Formula; Space group; Method; Result
Ba2Mn3SeO9; P42/mcm; ML-r2SCAN+U and HSE06; ionic permittivity 14
RhCaOAu; P4mm, No. 99; ML-r²SCAN; vm 2.3 km/s
TiCoGe; P4̄m2, No. 115; ML-r²SCAN; vm 3.7 km/s
Sc₂Zn₂Se₃; P2/c, No. 13; ML-r2SCAN+rVV10; vibrational contribution to the free energy at 600 K -170 meV/atom
Co4Nb12O35S; P1; ML-r2SCANh; predicted Eg (with SOC) 1.9 eV
CuAu2Ga4; R-3m; ML-r²SCAN; volume-normalized absorption cross section of a small nanosphere in water (700–1350 nm) 2.7 μm²/μm³
Hf₅Mo₉N₅; P4/mmm, No. 123; ML-r²SCAN; reflectance at 450 nm 50 %
Mg₈Ta₄AlGeIr₂; Pmmm, No. 47; ML-r²SCAN; largest sphere-integrated spin magnetic moment 0.4 μB